At the ML-HSE level, non-crystalline Si5Sb13Se82 (remark: a learned potential made the glass) shows an estimated band gap excluding tail states of 1.84 eV.